Neural-network predictions for real and hypothetical materials (not simulated directly)

At the ML-r2SCAN+rVV10 with HSE06 band edges level, the Pt(110)/1L BiOCl junction (remark: this method failed a lab check) shows an electron barrier height of 0.0 eV.

According to ML-r2SCAN meta-GGA, PuAg4Se5 [P-1, No. 2] has a formation enthalpy of -0.5 eV/atom.

At the ML-r2SCAN meta-GGA level, the (001) surface of CuBO4H4Cl [P4/n, No. 85] shows a surface formation energy of 0.2 J/m².

At the ML-r2SCAN meta-GGA level, Mg3CrN4 [Pm, No. 6] shows a bulk elastic modulus of 135 GPa.